A fitted model's guesses.

formula; space group; functional; result
indium cadmium telluride (InCdTe₃); #11; ML-r²SCAN+rVV10; spectral width of the indefinite-permittivity range 0.627 eV
intermetallic Zr₃Ir₂AuSc₃; #189; ML-r2SCAN; average sound velocity 2.19 km/s
CeNiAsO; #129; ML-r2SCAN; reflectivity (450 nm) 33.1 %
As₂Pt₃Ag; #99; ML-r2SCAN; 12 component of the elastic stiffness tensor in Voigt notation 114 GPa
strontium calcium barium oxide (SrCaBa₂O₄); #38; ML-r2SCAN; me* along c 0.78 m_0
intermetallic La₁₂Co₆Au; #204; ML-r2SCAN; predicted electronic band gap Eg with SOC included 0.00 eV
samarium ruthenium silicide (SmRu₂Si₂); #62; ML-r2SCAN; L* value 74.5
H₃₀C₁₈N₂O₇; #121; ML-r²SCAN+rVV10 shifted to the HSE06 gap; direct absorption onset at α = 1 μm⁻¹ 5.86 eV
Ni2BaRuO6; P1; ML-r²SCAN+U; spontaneous magnetization 0.086 T
scandium copper oxide (Sc₆Cu₂O); #14; ML-r2SCAN; interconnect figure of merit ρλ 48.7 ×10⁻¹⁶ Ω m²
Al₀.₉₃₇₅In₀.₀₆₂₅N/Al₀.₆₂₅In₀.₃₇₅N heterojunction, pseudomorphic on GaN(0001); -; ML-HSE06 + SOC; predicted Eg(second layer) 2.70 eV
MnIn₃Co₄Sb₇Te₁₄; #7; ML-r2SCAN; maximum local magnetic moment 4.3 Bohr magnetons